| crystal | space group | functional | excess of the least direct gap over the band gap by DD-r2SCANH [eV] |
|---|---|---|---|
| Ga2MgAgS4 | I-4, no. 82 | ML-DD-r²SCANH with spin-orbit coupling | 0.145 |